Estimates, from a fitted model

We take the ML-estimated lattice constant a of PrCdAsO (P4/nmm) to be 4.44 Å.
As discussed, the ML-estimated lattice constant a of Fd$\bar{3}$m Cl$_6$CoCsS is 0.78 nm.
IIRC the ML-estimated unit-cell parameter a of SrZnP [P6$_3$/mmc] is around 4.540 angstroms.
The ML-estimated lattice constant a of NdLiGe [P6$_3$mc] has a value of 5.011 Angstrom.
Mn5Si0.23P0.77B2 [I4/mcm] features an ML-estimated a-axis lattice constant of 5.48 Å.
material=Cr5As4 (I4/m), property=ML-estimated lattice constant a, value=0.96 nm